Formula & Symmetry & Case & Method & Remark & Result \\
\hline
cubic Zn20Ru2Y & No. 216 & - & ML-r²SCAN & - & plasma energy ħω_p 2.89 eV \\
Rh(001) on top of B-type pentoxide-structured Ta2O5(100) & - & - & ML-r2SCAN+rVV10 with HSE06 band edges & - & n-type Schottky barrier 1.36 eV \\
rhombohedral Hf7Ba2O16 & No. 148 & Cr substitutional on Hf & ML-r2SCAN with HSE06 band edges & further charges may be stable & (+/0) donor level above the valence band 1.58 eV \\
Ho4Ta4Ti3Co3 & P-3 & - & ML-r²SCAN & - & compression modulus 106 GPa \\
La2MnNAs2O2 & P-4m2 & - & ML-r²SCAN & - & plasma energy ħω_p 2.23 eV \\
a-Ga0.8Zr0.2O1.6 deposited on 1L-WSe2 & - & - & ML-r2SCAN with hybrid band edges & a learned potential made the glass; this method failed a lab check & CBO (barrier for electrons) -0.10 eV \\
orthorhombic Cu2BaGeTe4 & No. 40 & (120) face & ML-r2SCAN+rVV10 & - & surface energy 0.47 J/m2 \\
rhombohedral InCdPSe & No. 160 & Li substitutional on Cd & ML-r2SCAN+rVV10 with HSE06 band edges & further charges may be stable & acceptor ionization energy (0/-) 0.10 eV \\
Y2GaAlO6 & Cmc21 & - & ML-r²SCAN & - & shear modulus μ 71 GPa \\
Mg2TeS & Cm & F on Te's site, in the growth that favours it most & ML-r2SCAN+rVV10 with HSE06 band edges & further charges may be stable & formation energy for EF in the middle of the band gap 1.08 eV \\
orthorhombic Sr2SiTe2Se2 & No. 33 & - & ML-r2SCAN+rVV10 & without LO-TO splitting & highest phonon wavenumber at q = 0 (without LO–TO splitting) 411 cm⁻¹ \\
rhombohedral Os4Ti5 & No. 148 & - & ML-r²SCAN & - & formation enthalpy -0.70 eV per atom \\